ML-r²SCAN gives RhTa₄P(100) (P4/mcc) a work function of 4.33 eV.
ML-r2SCAN+rVV10 gives a neutral Te monovacancy (VTe) in Cu₂MgCa₂GeTe₆ (P3) (Te-rich limit) a formation energy of 1.73 eV.
ML-r²SCAN gives Ga₂TaAu(110) (P4/m) a surface energy of 1.25 J/m2.
ML-HSE06+D3 predicts that BaCaCuGaO3S (P4/nmm) has a formation energy of -2.16 eV/atom.
ML-r²SCAN predicts that Pt5TlSn (P4/mmm) has a resistivity at 300 K of 18.6 μΩ cm.
ML-HSE06 + spin-orbit coupling predicts that GaSb/InAs0.75Sb0.25 on InP(001) (remark: this method failed a lab check) has an electron barrier from the first layer into the second of -0.96 eV.
an ML model of the study of a defect (r2SCAN+rVV10, against HSE06's band edges) predicts that the Cl interstitial (Clᵢ) in Al₂BeO₄ (Pnma) (remark: further charges may be stable) has a defect's formation energy in mid-gap, under the growth that favours it of 8.67 eV.
ML-r2SCAN+rVV10 predicts that C₁₆H₁₆BrNS₅ (P2₁) has an electron effective mass of 7.0 m_e.
ML-r²SCAN predicts that AuCaGe (Imm2) has a resistivity at 300 K of 36.6 μΩ cm.
ML-r2SCAN with HSE06 band edges gives Sn substituting for Sb (SnSb) in FeNbSb half-Heusler (remark: further charges may be stable) a transition level above valence band (0/-1) of 0.00 eV.
ML-r²SCAN predicts that AlBa₂As₃ (P-1) (temperature: 300 K) has an isotopically pure lattice thermal conductivity of 1.31 W/(m K).
ML-r²SCAN predicts that the ErH₂–CdSe(000-1) interface has an interface energy of -1.17 J/m².
ML-r²SCAN gives Ba3La2Nb2Pt3S3O26 (P21/c) a shear modulus of 36.7 GPa.
ML-r2SCAN+rVV10 gives InN₅(10-1) (C2/c) a surface energy of 0.25 J/m2.
ML-HSE06 + spin-orbit coupling predicts that ZnSe/Zn0.375Cd0.5Mg0.125Se on InP(001) (remark: this method failed a lab check) has an electron barrier from the first layer into the second of -0.34 eV.
ML-r²SCAN gives a dilute Se solute in In (P63/mmc) a heat of solution from its element of 0.00 eV.